Predictions of a model fitted to DFT for possibly hypothetical materials:

At the ML-r2SCAN+U and HSE06 level, triclinic V2Mn2LiKSi2O12 (space group P-1) shows a static dielectric constant κ of 8.8.

At the ML-r²SCAN level, monoclinic Mo2AgTlO6 (space group C2/c) shows an electron band mass of 3.8 m₀.

At the ML-r2SCAN+rVV10 level, bilayer MgH2 (remark: this method failed a lab check) shows a work of adhesion (Wad) of 0.351 J/m^2.

According to ML-r²SCAN, a dilute Ru solute in Co (space group Fm-3m) has a solution energy relative to the elemental solute of 0.75 eV.

At the ML-r2SCAN+rVV10 level, a TiAl(101)/Nb2O5(110) stack (remark: this method failed a lab check) shows a separation work of 2.11 J/m^2.

According to ML-r2SCAN+rVV10, monolayer PbI2 on ZrSiTe has an ideal work of separation (unrelaxed) of 0.19 J/m^2.

According to ML-r2SCAN+rVV10, melt-quenched amorphous 65SiO2–21MgO–14ZnO (mol%) (remark: a learned potential made the glass) has an elastic modulus of 76 GPa.

According to ML-r²SCAN, monoclinic PdFe3KO7 (space group C2) has an effective hole mass of 3.6 m₀.